Machine-learning estimates, not calculations

Formula	Theory	Remark	Result
Ti (10-11) [P63/mmc]/ZrSi (001) [Cmcm]	ML-r2SCAN+rVV10	-	work per unit area to separate the interface into two free surfaces 3.74 J/m2
NaHoS2 (10-14) [R-3m]/Ca3Ti2O7 (100) [Cmc21]	ML-r2SCAN+rVV10	-	work per unit area to separate the interface into two free surfaces 1.3 J/m2
Pm-3m CoAl(111) on Im-3m W(110)	ML-r2SCAN+rVV10	-	work per unit area to separate the interface into two free surfaces 5.13 J/m2
Ti(0001) on RuO2(101) (rutile structure)	ML-r2SCAN+rVV10	this method has passed no lab check, and failed one on pairs that react	reversible work per unit area to separate the interface into two free surfaces 7.08 J/m2
C2/m CoGe(110) on Fm-3m Ag(110)	ML-r2SCAN+rVV10	-	work per unit area to separate the interface into two free surfaces 2.17 J/m2
Ni (100) [Fm-3m]/LuS (100) [Fm-3m]	ML-r2SCAN+rVV10	-	work per unit area to separate the interface into two free surfaces 2.73 J/m2
TiSi2 (001) [Cmcm]/TaP (001) [I41md]	ML-r2SCAN+rVV10	-	work per unit area to separate the interface into two free surfaces 4.23 J/m2
NbAs2 (20-1) [C2/m]/PdGe (101) [Pnma]	ML-r2SCAN+rVV10	-	work per unit area to separate the interface into two free surfaces 1.92 J/m2
Hf5Si3 (10-10) [P63/mcm]/Ti2InN (0001) [P63/mmc]	ML-r2SCAN+rVV10	-	work per unit area to separate the interface into two free surfaces 4.45 J/m2
ScVO4 (110) [I41/amd]/ZnO (11-20) [P63mc]	ML-r2SCAN+rVV10	-	work per unit area to separate the interface into two free surfaces 0.74 J/m2
P4/nmm TaMoN(001) on P-4m2 InGaP2(001) [zincblende (100)]	ML-r2SCAN+rVV10	this method failed a lab check: work of separation	work per unit area to separate the interface into two free surfaces 0.95 J/m2
Ta (111) [Im-3m]/BaAg2 (011) [Imma]	ML-r2SCAN+rVV10	-	work per unit area to separate the interface into two free surfaces 1.89 J/m2
Pd3Sn (110) [Pm-3m]/NbPd3 (001) [I4/mmm]	ML-r2SCAN+rVV10	-	work per unit area to separate the interface into two free surfaces 3.98 J/m2
MoN (10-11) [P63mc]/NiB (110) [Cmcm]	ML-r2SCAN+rVV10	-	work per unit area to separate the interface into two free surfaces 3.75 J/m2
CrB4 (101) [Pnnm]/NdAlO3 (01-12) [R-3c]	ML-r2SCAN+rVV10	this method failed a lab check: work of separation	work per unit area to separate the interface into two free surfaces 1.78 J/m2
PmPo (100) [Fm-3m]/Ni2Si (100) [Pnma]	ML-r2SCAN+rVV10	-	work per unit area to separate the interface into two free surfaces 2.2 J/m2